crystal & symmetry & theory & result \\
\hline
RbLuP$_4$O$_{12}$ & R$\bar{3}$, No. 148 & ML-r²SCAN & hole mass 15 m_e \\
Ba$_2$UNpO$_6$ & Pbam, No. 55 & ML-r2SCAN+U & hole mass 8 m_e \\
ScZrO$_3$ & P$\bar{3}$1m, No. 162 & ML-HSE06 with spin-orbit coupling where it matters, averaged at 300 K, over all directions & mean hole mass in HSE06 0.8 mₑ \\
Ba$_2$CoSbO$_6$ & C2/m, No. 12 & ML-r2SCAN+U & hole mass 4 m_e \\
C4H4Br2O4 & P21/c & ML-r²SCAN & hole mass 5 m_e \\
Ba$_2$CeMnO$_6$ & Fm$\bar{3}$m, No. 225 & ML-r²SCAN & hole mass 2.1 m_e \\
Cs$_6$Mn$_2$CuBr$_{12}$ & Pm, No. 6 & ML-r2SCAN+U+rVV10 & hole mass 4 m_e \\
SbO(VO$_4$) & Pnma, No. 62 & ML-r²SCAN & hole mass 2.9 m_e \\
KThInBr$_2$Cl$_4$ & P2$_1$/c, No. 14 & ML-r2SCAN+rVV10 & hole mass 2.8 m_e \\
SrYAsTe$_2$Se & Cmcm, No. 63 & ML-r2SCAN+rVV10 & hole mass 0.4 m_e \\
C$_{12}$H$_{14}$N$_2$O$_4$Zn & P$\bar{1}$, No. 2 & ML-r2SCAN+rVV10 & hole mass 9 m_e \\
GdScCCl2 & P3m1 & ML-r2SCAN+rVV10 & hole mass 2.5 m_e \\
CsKRbZn$_2$InCl$_8$ & P2$_1$, No. 4 & ML-r2SCAN+rVV10 & hole mass 3.1 m_e \\
Ba$_2$Gd$_2$Tl$_2$ZnO$_7$ & P2, No. 3 & ML-r²SCAN & hole mass 1.0 m_e \\
Cs$_3$Na$_2$Tl$_5$V$_5$S$_{15}$ & P3m1, No. 156 & ML-r2SCAN+rVV10 & hole mass 7 m_e \\
orthorhombic PrAl₃(GaO₃)₄ & Pca2₁ & ML-r²SCAN & hole mass 7 m_e \\
InTa$_3$N$_6$ & R3, No. 146 & ML-r²SCAN & hole mass 1.2 m_e \\
Al$_2$InAgGeSe$_3$ & P31m, No. 157 & ML-r2SCAN+rVV10 & hole mass 0.7 m_e \\
CsSnO$_3$ & R$\bar{3}$, No. 148 & ML-r²SCAN & hole mass 8 m_e \\
BaVF$_4$ & Cmcm, No. 63 & ML-r2SCAN+U & hole mass 25 m_e \\
YbBe12N4H10Cl2 & P-1 & ML-r2SCAN+rVV10 & hole mass 29 m_e \\
SrYBiSe$_4$ & C2/c, No. 15 & ML-r2SCAN+rVV10 & hole mass 0.7 m_e \\
C17H15NO2S & P-1 & ML-r2SCAN+rVV10 & hole mass 10 m_e \\
H$_{27}$C$_{41}$Cl$_3$O$_2$ & P$\bar{1}$, No. 2 & ML-r2SCAN+rVV10, averaged at 300 K & mean hole mass 4 mₑ \\
K$_3$ZnCdSb$_2$As & P2$_1$/c, No. 14 & ML-r²SCAN & hole mass 0.5 m_e \\
C$_9$H$_6$O$_2$ & P$\bar{1}$, No. 2 & ML-r2SCAN+rVV10 & hole mass 6 m_e \\
Cu$_6$Hg$_3$Se$_4$O$_{12}$ & R3, No. 146 & ML-r²SCAN & hole mass 6 m_e \\
GeS & P2$_1$2$_1$2$_1$, No. 19 & ML-r²SCAN & hole mass 0.8 m_e \\
RbK2Mg2Cl7 & I4/mmm & ML-r2SCAN+rVV10, averaged at 300 K & mean hole mass 4 mₑ \\
CaYV3Ni3O16 & P-1 & ML-r2SCAN+U & hole mass 7 m_e \\
NaLaMn$_2$O$_6$ & P2$_1$2$_1$2$_1$, No. 19 & ML-r2SCAN+U & hole mass 4 m_e \\
Fe$_2$W$_2$O$_9$ & Pnnm, No. 58 & ML-r²SCAN & hole mass 4 m_e \\